Properties predicted by machine learning.

Compound; Symmetry; System; Theory; Surface formation energy [J/m^2]
BiSnTi; Fddd, no. 70; (111) facet; ML-PBEsol; 0.91
B3C3GePdSc2; P3, no. 143; (10-12) facet; ML-r2SCAN; 1.70
AlCuO5Zn3; P63mc, no. 186; (10-10) facet; ML-r2SCAN; 1.08
ClHg3S4Sb; P63mc, no. 186; (10-10) facet; ML-r²SCAN+rVV10; 0.39
C13H16N2S; P-1, no. 2; (001) facet; ML-r2SCAN; 0.04
RhWRe; Cmcm; (021) surface; ML-r2SCAN; 3.14
Au2Co3La6Mg; P-3m1, no. 164; (20-21) facet; ML-r2SCAN; 0.78
Pb2Ta; P6222, no. 180; (11-21) facet; ML-r2SCAN; 0.71